Predictions of a model fitted to DFT for possibly hypothetical materials (not first-principles results):

| Formula | Symmetry | System | Functional | Remark | Result |
|---|---|---|---|---|---|
| interface of LaAlO3 with YAl0.75Sc0.25O3 on a (001) KTaO3 substrate | - | - | an ML model of a dielectric-dependent hybrid + spin-orbit coupling | this method failed a lab check | band offset VBM(LaAlO3) − VBM(YAl0.75Sc0.25O3) 0.21 eV |
| TiSi(001) with an Y(0001) overlayer | - | - | ML-r2SCAN+rVV10 | this method failed a lab check | work of separation W_sep 2.76 J/m2 |
| ZnGe(SO4)3(11-20) surface | R3c | from the bulk band edges | ML-HSE06 | - | VBM depth below vacuum 11.09 eV |
| zinc-blende MgTe | - | point defect H_i | an ML model of the study of a defect (r2SCAN, against HSE06's band edges) | further charges may be stable | defect formation energy E_f (EF at midgap, most favorable chemical potentials) 1.98 eV |
| Ra2PbO4(0 0 1) surface | I4/mmm | - | ML-r2SCAN | - | VBM depth below vacuum 3.84 eV |
| a-GeO2/1L MoTe2 interface | - | - | ML-r2SCAN with hybrid band edges | a learned potential made the glass; this method failed a lab check | band offset CBM(GeO2) − CBM(MoTe2) 0.13 eV |
| amorphous Al2O3-BaO-P2O5-B2O3 (molar ratio 45.4:31.9:11.8:10.9) | - | - | ML-r2SCAN+rVV10 | a learned potential made the glass | Young's modulus E 66 GPa |
| Y6RhN4(1 1 0) surface | I4/mmm | - | ML-r2SCAN | - | work function φ 2.62 eV |
| Ag6InO8Cl | Fm-3m | single Cl ↔ Ag site swap, charge: 0 | ML-r2SCAN | - | E_f (close antisite pair) 2.18 eV |
| AcAgSeS | R-3m | - | ML-r2SCAN and r2SCAN+rVV10 | - | ε∞ 6.50 |
| NaHgSb | F-43m | - | ML-r2SCAN+rVV10 | - | formation energy per atom -0.28 eV atom⁻¹ |
| CrPt9Zn2 | P4/mmm | - | ML-r2SCAN | - | mean linear CTE at room temperature 10.1 ppm/°C |
| β-Al1.25Ga0.75O3/β-Al0.75Ga1.25O3 on β-Ga2O3(−201) | - | - | an ML model of a dielectric-dependent hybrid + spin-orbit coupling | this method failed a lab check | band offset VBM(β-Al1.25Ga0.75O3) − VBM(β-Al0.75Ga1.25O3) -0.16 eV |
| LaTa2O6Br | Pnma | - | ML-r2SCAN | - | valence-band hole effective mass 2.76 m_0 |
| Mg2Sc2Ir2Pt2O15 | P-31c | - | ML-r2SCAN | - | bulk modulus K 156 GPa |
| CsTeSe3 | P2_1/c | point defect Sb_Se | ML-HSE06 | further charges may be stable | (0/-1) defect level above the top of the valence band 0.28 eV |
| TbRhS3 | P-4 | - | ML-G0W0 with spin-orbit coupling | 4f levels left out | estimated E_gap 1.21 eV |
| CdFe6NiO18 | P2_1/c | - | ML-r2SCAN+U | - | formation energy per atom -0.98 eV atom⁻¹ |
| 1L WSe2 supported on Nb2CS2 | - | - | ML-r2SCAN+rVV10 with HSE06 band edges | this method failed a lab check | Schottky barrier to the conduction band 1.85 eV |
| amorphous Si73B19Zn4Al4 oxide | - | - | ML-r2SCAN with HSE06's shift | a learned potential made the glass; this method failed a lab check | estimated Tauc-plot optical bandgap 7.07 eV |
| interface of β-Al0.25In0.25Ga1.5O3 with β-Al1.25Ga0.75O3 on a (001) β-Ga2O3 substrate | - | - | an ML model of a dielectric-dependent hybrid + spin-orbit coupling | this method failed a lab check | band offset VBM(β-Al0.25In0.25Ga1.5O3) − VBM(β-Al1.25Ga0.75O3) 0.20 eV |
| ZrTaC2 | Pnma | neutral point defect Vac_C, carbon-rich environment | ML-r2SCAN | - | formation energy E_f 0.84 eV |
| Y6Ni2Zn | Immm | - | ML-r2SCAN | - | plasma frequency 1.60 eV |
| Ca2TaMoO6 | P2_1/c | - | ML-r2SCAN+U | without LO-TO splitting | maximum zone-center phonon frequency (no LO-TO splitting) 799 cm-1 |